According to ML-r2SCAN+rVV10, the (0001) trigonal Ge<sub>2</sub>Bi<sub>2</sub>Te<sub>5</sub> surface (#164) has an ionisation energy of 5.18 eV.
According to ML-DFT-r2SCAN, the (101) tetragonal KNaBiNbO<sub>5</sub> surface (#129) has an ionisation energy of 4.63 eV.
According to ML-DFT-r2SCAN, the (100) tetragonal Ca<sub>2</sub>AlPN<sub>4</sub> surface (#82) has an ionisation energy of 4.40 eV.
At the ML-DFT-r2SCAN level, the (11-1) surface of CdSnO2(OH)2 (Cm) shows an ionisation energy of 6.56 eV.
At the ML-DFT-r2SCAN level, the (010) orthorhombic CaCdSe<sub>2</sub> surface (#62) shows an ionisation energy of 5.64 eV.
At the ML-r2SCAN+rVV10 level, the (010) orthorhombic K<sub>2</sub>CdTe<sub>2</sub> surface (#72) shows an ionisation energy of 4.23 eV.
At the ML-DFT-r2SCAN level, the (130) orthorhombic BaYCuS<sub>3</sub> surface (#63) shows an ionisation energy of 4.02 eV.
According to ML-r2SCAN+D4, the (010) monoclinic AgHTeO<sub>4</sub> surface (#7) has an ionisation energy of 6.14 eV.
At the ML-DFT-r2SCAN level, the (110) surface of Zn2ZrTe4 (P4122) shows an ionisation energy of 5.31 eV.
According to ML-DFT-r2SCAN, the (010) monoclinic Ba<sub>3</sub>La<sub>2</sub>GeO<sub>4</sub> surface (#8) has an ionisation energy of 1.96 eV.
According to ML-DFT-r2SCAN, the (01-12) rhombohedral Na<sub>2</sub>GdYSe<sub>4</sub> surface (#166) has an ionisation energy of 5.37 eV.
According to ML-DFT-r2SCAN, the (100) surface of Ca3Ga3N5 (C2/c) has an ionisation energy of 3.30 eV.
According to ML-r2SCAN+rVV10, the (011) triclinic Y<sub>8</sub>O<sub>10</sub>(O<sub>2</sub>)F<sub>2</sub> surface (#2) has an ionisation energy of 5.99 eV.
According to ML-DFT-r2SCAN, the (01-1) triclinic Ba<sub>2</sub>CrSbO<sub>6</sub> surface (#1) has an ionisation energy of 3.38 eV.
At the ML-DFT-r2SCAN level, the (110) monoclinic Ca<sub>2</sub>TiO<sub>4</sub> surface (#9) shows an ionisation energy of 5.20 eV.
At the ML-DFT-r2SCAN level, the (001) monoclinic CuSnI<sub>4</sub> surface (#4) shows an ionisation energy of 6.08 eV.
According to ML-r2SCAN+rVV10, the (010) triclinic NF<sub>3</sub> surface (#2) has an ionisation energy of 9.14 eV.
At the ML-DFT-r2SCAN level, the (011) orthorhombic KCd<sub>2</sub>AlS<sub>4</sub> surface (#66) shows an ionisation energy of 5.78 eV.
At the ML-r2SCAN+rVV10 level, the (11-20) trigonal Mg<sub>3</sub>Te<sub>2</sub>S surface (#156) shows an ionisation energy of 5.92 eV.
At the ML-DFT-r2SCAN level, the (101) surface of KZnGa2P3 (Ama2) shows an ionisation energy of 4.08 eV.
At the ML-r2SCAN+rVV10 level, the (001) monoclinic NaCaLa<sub>3</sub>S<sub>6</sub> surface (#5) shows an ionisation energy of 4.92 eV.
At the ML-DFT-r2SCAN level, the (001) triclinic KLa<sub>4</sub>CoTiTa<sub>4</sub>O<sub>20</sub> surface (#2) shows an ionisation energy of 5.06 eV.
According to ML-r2SCAN+rVV10, the (100) surface of Cs3ScTe3 (Pnma) has an ionisation energy of 3.65 eV.
According to ML-r2SCAN+rVV10, the (100) orthorhombic ScSbSe<sub>3</sub> surface (#62) has an ionisation energy of 5.51 eV.
At the ML-DFT-r2SCAN level, the (21-30) surface of Li2O (P-62m) shows an ionisation energy of 3.71 eV.
At the ML-r2SCAN+rVV10 level, the (001) surface of GaTeBr (Pbca) shows an ionisation energy of 6.69 eV.
At the ML-DFT-r2SCAN level, the (110) tetragonal Ag<sub>2</sub>ZnSnS<sub>4</sub> surface (#121) shows an ionisation energy of 6.07 eV.
At the ML-DFT-r2SCAN level, the (103) surface of MnGe3O8 (Immm) shows an ionisation energy of 7.67 eV.
According to ML-DFT-r2SCAN, the (100) monoclinic Pb<sub>6</sub>TlMn<sub>8</sub>Cl<sub>24</sub> surface (#5) has an ionisation energy of 6.12 eV.
According to ML-r2SCAN+U+rVV10, the (0001) face of rhombohedral CsNi<sub>2</sub>SiO<sub>3</sub>(PO<sub>4</sub>) (#148) has an ionisation energy of 3.61 eV.
According to ML-DFT-r2SCAN, the (010) orthorhombic Rb<sub>2</sub>SrCdSb<sub>2</sub> surface (#26) has an ionisation energy of 1.87 eV.
At the ML-DFT-r2SCAN level, the (001) surface of SrTi2O5 (Pmmn) shows an ionisation energy of 5.33 eV.